Machine-learning estimates, not calculations

formula & symmetry & system & functional & result \\
\hline
corundum (Al$_2$O$_3$) & - & Sn–Mg defect pair ($\mathrm{Sn_{Al}}$–$\mathrm{Mg_{Al}}$) & surrogate HSE & association energy for neutral defects (isolated defects minus complex) 5.82 eV \\
monoclinic O$_2$Zr & No. 14 & W–Si defect pair ($\mathrm{W_{Zr}}$–$\mathrm{Si_{O}}$) & ML-HSE & association energy for $\mathrm{Si_{O}}^{••}$ + $\mathrm{W_{Zr}}^{••}$ → ($\mathrm{Si_{O}}$–$\mathrm{W_{Zr}}$)$^{••••}$ (isolated defects minus complex) 0.55 eV \\
diamond cubic Si & Fd-3m & B on Si's site next to Pd on Si's site & ML-estimated HSE & association energy for neutral defects (isolated defects minus complex) 0.8 eV \\
cubic BAs & F-43m & C on As's site next to F on As's site & ML-HSE & association energy for Fermi level at the conduction band minimum (isolated defects minus complex) 0.03 eV \\
m-HfO$_2$ & - & La–K defect pair ($\mathrm{La_{Hf}}$–$\mathrm{K_{Hf}}$) & ML-estimated HSE & association energy for $\mathrm{K_{Hf}}^{•}$ + $\mathrm{La_{Hf}}$′ → ($\mathrm{K_{Hf}}$–$\mathrm{La_{Hf}}$)$^{×}$ (isolated defects minus complex) 0.63 eV \\
zinc blende SeZn & - & F–vacancy defect pair ($\mathrm{F_{i}}$–$\mathrm{Vac_{Zn}}$) & ML-HSE & association energy for Fermi level at the conduction band minimum (isolated defects minus complex) -0.81 eV \\
zinc blende BN & - & Ti–C defect pair ($\mathrm{Ti_{B}}$–$\mathrm{C_{B}}$) & ML-predicted HSE & association energy for $\mathrm{C_{B}}^{•}$ + $\mathrm{Ti_{B}}^{×}$ → ($\mathrm{C_{B}}$–$\mathrm{Ti_{B}}$)$^{•}$ (isolated defects minus complex) 0.43 eV \\
w-AlN & - & Fe–O defect pair ($\mathrm{Fe_{i}}$–$\mathrm{O_{N}}$) & surrogate HSE & association energy for Fermi level at the conduction band minimum (isolated defects minus complex) 0.98 eV \\
2H-S$_2$W & No. 194 & Y–K defect pair ($\mathrm{Y_{W}}$–$\mathrm{K_{W}}$) & ML-estimated HSE & association energy for Fermi level at the valence band maximum (isolated defects minus complex) 1.65 eV \\
wurtzite GaN & No. 186 & I–C defect pair ($\mathrm{I_{N}}$–$\mathrm{C_{N}}$) & ML-estimated HSE & association energy for neutral defects (isolated defects minus complex) 2.94 eV \\
α-quartz SiO2 & P3221 & vacancy of O next to interstitial H & ML-predicted HSE & association energy for Fermi level in the middle of the gap (isolated defects minus complex) 0.99 eV \\
4H-CSi & No. 186 & H–Fe defect pair ($\mathrm{H_{i}}$–$\mathrm{Fe_{i}}$) & estimated HSE & association energy for $\mathrm{Fe_{i}}^{×}$ + $\mathrm{H_{i}}^{•}$ → ($\mathrm{Fe_{i}}$–$\mathrm{H_{i}}$)$^{•}$ (isolated defects minus complex) 1.3 eV \\